Machine-learning estimates for possibly hypothetical materials (not simulated directly)

With ML-DFT (r2SCAN), we obtain for a neutral Pt vacancy in Pt2Ge3 in P63/mmc (Pt-rich) a Δμ_tot of 0.00 μ_B.
With ML-DFT (r2SCAN), we obtain for the neutral Hf vacancy in rhombohedral Hf3Te4 in #148 (hafnium-rich environment) a Δμ_tot of 0.01 μ_B.
Calculations on the neutral Se vacancy in tetragonal BaZnSe2 in #122 (selenium-rich environment) with ML-r2SCAN+rVV10 yield a Δμ_tot of 0.00 μ_B.
With ML-DFT (r2SCAN), we obtain for the neutral O vacancy in hexagonal perovskite Ba5Ta4O15 (oxygen-rich environment) a Δμ_tot of 0.00 μ_B.
With ML-DFT (r2SCAN), we obtain for the neutral Si vacancy in tetragonal Y5Si2Ag in #140 (silicon-rich environment) a Δμ_tot of 0.02 μ_B.
Calculations on a neutral F vacancy in Y3O4F in C2/c (F-rich) with ML-DFT (r2SCAN) yield a Δμ_tot of 0.99 μ_B.
With ML-DFT (r2SCAN), we obtain for the neutral O vacancy in andalusite (Al2SiO5) (oxygen-rich environment) a Δμ_tot of 0.00 μ_B.
Calculations on the neutral Cu vacancy in cubic CuAl2S4 in #227 (copper-rich environment) with ML-DFT (r2SCAN) yield a Δμ_tot of 0.00 μ_B.
With ML-r2SCAN+U, we obtain for the neutral Ga vacancy in monoclinic GaF2 in #14 (gallium-rich environment) a Δμ_tot of 0.98 μ_B.
With ML-DFT (r2SCAN), we obtain for the neutral O vacancy in trigonal Ra10(PO4)6S in #147 (oxygen-rich environment) a Δμ_tot of -0.01 μ_B.
Calculations on a neutral Cu vacancy in CuAgZn in P4/nmm (Cu-rich) with ML-DFT (r2SCAN) yield a Δμ_tot of 0.00 μ_B.
With ML-DFT (r2SCAN), we obtain for the neutral Sb vacancy in hexagonal Pd5FeSb3 in #193 (antimony-rich environment) a Δμ_tot of 0.05 μ_B.
Calculations on a neutral Te vacancy in La6IrTe5 in C2/m (Te-rich) with ML-DFT (r2SCAN) yield a Δμ_tot of 0.00 μ_B.
Calculations on a neutral Ni vacancy in Ni2In3 in P-3m1 (Ni-rich) with ML-DFT (r2SCAN) yield a Δμ_tot of 0.00 μ_B.
With ML-DFT (r2SCAN), we obtain for a neutral O vacancy in LiCaP3O9 in P-1 (O-rich) a Δμ_tot of 0.00 μ_B.
With ML-DFT (r2SCAN), we obtain for a neutral Fe vacancy in Sr6Fe25S27 in P-4m2 (Fe-rich) a Δμ_tot of 1.07 μ_B.